Values estimated by a neural network for possibly hypothetical materials (not simulated directly)

We ran ML-r²SCAN on Be17Ca12Se29 (space group F-43m, no. 216) (T = 300 K) and found that its thermal diffusivity due to phonons is 1.9 mm²/s.
When Ca3HfSn3MoO14 (space group C2) (at 300 K) is calculated with ML-r²SCAN, the thermal diffusivity due to phonons is 0.6 mm²/s.
When CrKP2Se4S3 (space group C2, no. 5) (T = 300 K) is calculated with ML-r2SCAN+rVV10, the thermal diffusivity due to phonons is 0.37 mm²/s.
When CrTmO4Cl (space group P-1, no. 2) (T = 300 K) is calculated with ML-r²SCAN, the thermal diffusivity due to phonons is 1.1 mm²/s.
We ran ML-r2SCAN+rVV10 on Ga2Se5 (space group Cc, no. 9) (T = 300 K) and found that its thermal diffusivity due to phonons is 1.6 mm²/s.
When Sr2KBH2N2 (space group Pnma, no. 62) (T = 300 K) is calculated with ML-r²SCAN, the thermal diffusivity due to phonons is 1.6 mm²/s.
When BeCdS2 (space group Pna21, no. 33) (T = 300 K) is calculated with ML-r²SCAN, the thermal diffusivity due to phonons is 4 mm²/s.
When Rb2Co3V2O10H2 (space group C2/m, no. 12) (T = 300 K) is calculated with ML-r2SCAN+U, the thermal diffusivity due to phonons is 1.3 mm²/s.
When BaSrAg2P2 (space group P-3m1) (at 300 K) is calculated with ML-r²SCAN, the thermal diffusivity due to phonons is 2.4 mm²/s.
When DyBi2O4Br (space group P4/mmm) (at 300 K) is calculated with ML-r²SCAN, the thermal diffusivity due to phonons is 3.4 mm²/s.
We ran ML-r²SCAN on UCu4Ba2Se6 (space group P-1, no. 2) (T = 300 K) and found that its thermal diffusivity due to phonons is 0.5 mm²/s.
When WNiF6 (space group Cc, no. 9) (T = 300 K) is calculated with ML-r2SCAN+U, the thermal diffusivity due to phonons is 1.5 mm²/s.
We ran ML-r²SCAN on In2SrC2 (space group P-3m1, no. 164) (T = 300 K) and found that its thermal diffusivity due to phonons is 6 mm²/s.
When Y3La13O24 (space group C2, no. 5) (T = 300 K) is calculated with ML-r²SCAN, the thermal diffusivity due to phonons is 2.7 mm²/s.
When CrMgN2 (space group Pna21, no. 33) (T = 300 K) is calculated with ML-r²SCAN, the thermal diffusivity due to phonons is 15 mm²/s.
When Sn6Ni5O15 (space group R32) (at 300 K) is calculated with ML-r2SCAN+U, the thermal diffusivity due to phonons is 1.8 mm²/s.
When Ba2CuAs2O8 (space group C2/m, no. 12) (T = 300 K) is calculated with ML-r²SCAN, the thermal diffusivity due to phonons is 1.3 mm²/s.
We ran ML-r2SCAN+U on MoZnF6 (space group R-3, no. 148) (T = 300 K) and found that its thermal diffusivity due to phonons is 1.3 mm²/s.
When Gd2Ca3As4 (space group Pnnm, no. 58) (T = 300 K) is calculated with ML-r2SCAN+rVV10, the thermal diffusivity due to phonons is 1.7 mm²/s.
We ran ML-r2SCAN+rVV10 on Re3K8SeCl24 (space group P1, no. 1) (T = 300 K) and found that its thermal diffusivity due to phonons is 0.28 mm²/s.
When Sc2Ca2O5 (space group Fmmm, no. 69) (T = 300 K) is calculated with ML-r²SCAN, the thermal diffusivity due to phonons is 2.0 mm²/s.
When ZnBiInS4 (space group Imma) (at 300 K) is calculated with ML-r²SCAN, the thermal diffusivity due to phonons is 1.6 mm²/s.
We ran ML-r²SCAN on Y2RaO4 (space group Pnma, no. 62) (T = 300 K) and found that its thermal diffusivity due to phonons is 2.4 mm²/s.
We ran ML-r2SCAN+U on Al2FeCo3F18 (space group P63mc) (at 300 K) and found that its thermal diffusivity due to phonons is 1.3 mm²/s.